# Values estimated by a neural network for known or invented materials

| Formula | Symmetry | Method | Transverse sound velocity [km/s] |
|---|---|---|---|
| tin manganese fluoride Sn5Mn2F12 | R-3c, No. 167 | ML-r2SCAN+U | 1.5 |